# A fitted model's guesses for known or invented materials

| Crystal | Symmetry | Case | Theory | Remark | Charge-state transition level (0/+) referenced to the VBM [eV] |
|---|---|---|---|---|---|
| tetragonal U4Ag16Se5O15 | I4/m, #87 | point defect Ag_i | ML-r²SCAN with HSE06 band edges | further charges may be stable | 1.43 |
| PoO2 | Fm-3m | N on O's site | ML-DFT-HSE06 | further charges may be stable | 0.91 |